Estimated by a model fitted to DFT

crystal & theory & remark & work of separation [J/m²] \\
\hline
CsCl-type PrHg(110) on B2 PrMg(110) & surrogate r2SCAN+rVV10 & - & 2.08 \\
cubic MnSe(100) on tetragonal Sr₂TiO₄(001) & surrogate r2SCAN+rVV10 & - & 1.27 \\
Fm-3m Ir(100) on P4/nmm LaOF(001) & surrogate r2SCAN+rVV10 & this method failed a lab check: work of separation & 1.05 \\
hexagonal Sm(0001) on cubic SrPd₂(111) & surrogate r2SCAN+rVV10 & - & 2.05 \\
hexagonal LaCu₂(0001) on cubic LuPd(110) & surrogate r2SCAN+rVV10 & - & 2.65 \\
Ni₂Si(210) covered by Sc(0001) & surrogate r2SCAN+rVV10 & this method has passed no lab check, and failed one on pairs that react & 3.74 \\
hexagonal ZnS(101̄0) on trigonal HfS₂(0001) & surrogate r2SCAN+rVV10 & - & 0.28 \\
trigonal TiTe₂(0001) on rhombohedral SbI₃(0001) & surrogate r2SCAN+rVV10 & this method failed a lab check: work of separation & 0.21 \\
cubic LaSn₃(110) on cubic MgPd(110) & surrogate r2SCAN+rVV10 & - & 1.7 \\
orthorhombic YSi(111) on tetragonal Mn₃Ga(001) & surrogate r2SCAN+rVV10 & - & 2.44 \\
orthorhombic YSi(010) on monoclinic PbTi₃O₇(001) & surrogate r2SCAN+rVV10 & this method failed a lab check: work of separation & 2.13 \\
Sr(001) on GeO2(110) (rutile structure) & surrogate r2SCAN+rVV10 & this method failed a lab check: a work of adhesion's change between two substrates & 2.02 \\
cubic BaMoO₃(100) on tetragonal SrO₂(001) & surrogate r2SCAN+rVV10 & this method failed a lab check: work of separation & 1.08 \\
P63mc MoN(10-11) on Fm-3m InTe(111) & surrogate r2SCAN+rVV10 & - & 1.66 \\
I41/amd Mo2N(100) on I-42d CuPN2(100) & surrogate r2SCAN+rVV10 & this method failed a lab check: work of separation & 3.09 \\
NiSi₂(111) covered by Cd(0001) & surrogate r2SCAN+rVV10 & this method has passed no lab check, and failed one on pairs that react & 1.29 \\
cubic Laves phase NdPt₂(110) on CsCl-type PrCd(110) & surrogate r2SCAN+rVV10 & - & 2.9 \\
tetragonal WSi₂(110) on α-Al(100) & surrogate r2SCAN+rVV10 & - & 2.87 \\
hexagonal WS₂(0001) on orthorhombic PdF₄(110) & surrogate r2SCAN+rVV10 & - & 0.44 \\
Fd-3m La2Zr2O7(110) on P21/m PbTi3O7(100) & surrogate r2SCAN+rVV10 & - & 1.35 \\
trigonal Sb₂Te(0001) on trigonal CaI₂(0001) & surrogate r2SCAN+rVV10 & this method failed a lab check: work of separation & 0.2 \\
hexagonal Co(0001) on rhombohedral Ca₂AsI(0001) & surrogate r2SCAN+rVV10 & this method failed a lab check: work of separation & 0.49 \\
L10 NbIr(101) on zircon-type HfSiO₄(110) & surrogate r2SCAN+rVV10 & this method failed a lab check: work of separation & 1.74 \\
trigonal Ag₂BaS₂(101̄1) on cubic BP(110) & surrogate r2SCAN+rVV10 & - & 0.58 \\